Machine-learned estimates follow: all values approximate what the named method would give, and none is a calculation or measurement. Some random noise has been added.

What does ML-predicted HSE06 give for the E<sub>bind</sub> for neutral pair from neutral constituents (positive means attraction) of the F interstitial complexed with the Nb interstitial (F<sub>i</sub>–Nb<sub>i</sub>) in 2H-tungsten(IV) selenide? 2.5 eV.
As for As on Zn's site next to N on Te's site in ZnTe (F-43m), the binding energy (positive if they attract) (between neutral defects) with ML-predicted HSE06 comes out at 2.4 eV.
Property: pairing energy (neutral pair from neutral constituents, > 0 is attractive); system: a substitutional vanadium impurity at the gallium site adjacent to an interstitial lithium atom in wurtzite gallium nitride; ML-predicted HSE06 value: about 1.0 eV.
Q: What is the ML-predicted HSE06 binding energy of the complex (positive = bound) for neutral pair from neutral constituents for the Au_Ga–Cr_i pair in CuAu-I ordered In0.5Ga0.5As (P-4m2, no. 115, modeled as an ordered alloy)? A: about 2.1 eV.
In this work, the complex binding energy (neutral defects, energy released on pairing) for S(Se)–Auᵢ in zinc monoselenide at the ML-predicted HSE06 level is about 0.25 eV.
At the ML-predicted HSE06 level, the binding energy (neutral pair from neutral constituents, energy released on pairing) for Nb on Mo's site next to interstitial Cu in 2H-MoS2 (P63/mmc) is about 1.3 eV.
With exchange and correlation described by ML-predicted HSE06, the association energy for neutral pair from neutral constituents (positive = bound) for a vacancy of O next to C on Y's site in cubic Y2O3 (Ia-3) is 2.00 eV.
Result for a Co_In-W_In pair in bixbyite In2O3 (Ia-3, no. 206), ML-predicted HSE06 level, binding energy (neutral defects, > 0 is attractive): -0.25 eV.
Next is Si on O's site next to Ti on Sn's site in alpha-SnO (P4/nmm), where ML-predicted HSE06 puts the binding energy (neutral pair from neutral constituents, isolated defects minus complex) at 0.05 eV.
Q: What is the ML-predicted HSE06 defect-pair binding energy for ML WSe2 containing an adsorbed vanadium atom and one Si atom in place of a host Se atom as nearest neighbours (remark: all defects neutral)? A: 1.48 eV.
Question: For the Zr-S pair (Zr<sub>i</sub>–S<sub>O</sub>) in cuprite Cu<sub>2</sub>O, what is the pair binding energy for neutral defects (> 0 is attractive) in ML-predicted HSE06? Answer: -0.2 eV.
Our ML-predicted HSE06 estimate of the pairing energy (energy cost of separating the pair) for neutral defects for Si at the O position complexed with vanadium at an interstitial site in ZnO is 3.7 eV.
ML-predicted HSE06 predicts the pairing energy (energy cost of separating the pair) for neutral pair from neutral constituents for Bi on La's site next to Br on O's site in hexagonal La2O3 (P-3m1) to be about -0.4 eV.
Applied to a Sb vacancy adjacent to a Ba dopant on a Ga site in gallium(III) antimonide-I, ML-predicted HSE06 gives the pair binding energy for neutral pair from neutral constituents (positive = bound) as 2.6 eV.
The ML-predicted HSE06 binding energy of the complex for neutral defects (positive if bound) for Y on Zr's site next to interstitial Fe in monoclinic ZrO2 (P21/c) is about 4.7 eV.
For V(Si)-Zn(Si) in orthorhombic disilicon dinitride oxide (Si2N2O) (Cmc21, #36), the ML-predicted HSE06 association energy for neutral defects (positive if bound) is 2.98 eV.
